Estimates for ideal, clean interfaces

face-centered cubic Al(111) on A15 W(110) was studied in ML-r²SCAN+rVV10, where its work of separation equals 4.33 J/m^2.

P-4m2 AlInP2(112) [zincblende (110)] on Fm-3m Na2Se(110) was studied in ML-r²SCAN+rVV10, where its work of separation equals 0.58 J/m^2.

Within ML-r²SCAN+rVV10, tetragonal TiAl₃(112) on FeSi-type PdGa(110) is found to have a work of separation of 2.92 J/m^2.

Within ML-r²SCAN+rVV10, I4/mmm TiH2(112) on Pm-3m Ni3Si(100) is found to have a work of separation of 3.46 J/m^2.

Within ML-r²SCAN+rVV10, Pnma NiGe(001) on R-3 BaSnF6(11-20) (remark: this method failed a lab check: work of separation) is found to have a work of separation of 0.38 J/m^2.

hexagonal Zr(0001) on hexagonal NiSb(101̄1) was studied in ML-r²SCAN+rVV10, where its work of separation equals 3.46 J/m^2.

Within ML-r²SCAN+rVV10, rhombohedral PtTe(0001) on orthorhombic BaZnOS(110) (remark: this method failed a lab check: work of separation) is found to have a work of separation of 0.64 J/m^2.

Pd(111) on SiC(110) (zinc blende structure) was studied in ML-r²SCAN+rVV10 (remark: this method failed its lab check), where its work of separation equals 3.8 J/m^2.

Within ML-r²SCAN+rVV10, Fm-3m Ag(111) on Pm-3m CoAl(111) is found to have a work of separation of 2.7 J/m^2.

P-Ti₃AlC(100) on body-centered cubic Mo(100) was studied in ML-r²SCAN+rVV10, where its work of separation equals 4.48 J/m^2.

Within ML-r²SCAN+rVV10, orthorhombic Pd₃B(001) on stannite-type Cu₂CdGeTe₄(110) (remark: this method failed a lab check: work of separation) is found to have a work of separation of 1.48 J/m^2.

Within ML-r²SCAN+rVV10, Pmmn RuB2(100) on R-3m RbDyS2(10-14) (remark: this method failed a lab check: work of separation) is found to have a work of separation of 1.49 J/m^2.

orthorhombic ScGe(001) on monoclinic Ta₂O₅(100) was studied in ML-r²SCAN+rVV10 (remark: this method failed a lab check: work of separation), where its work of separation equals 1.45 J/m^2.

Within ML-r²SCAN+rVV10, cubic MgAu(100) on MgCu2-type YPt₂(110) is found to have a work of separation of 3 J/m^2.

Within ML-r²SCAN+rVV10, MoSi2-type OsAl₂(001) on ReO3-type ScF₃(110) is found to have a work of separation of 0.74 J/m^2.

tetragonal TaRu(110) on hexagonal CdS(101̄0) was studied in ML-r²SCAN+rVV10 (remark: this method failed a lab check: work of separation), where its work of separation equals 2 J/m^2.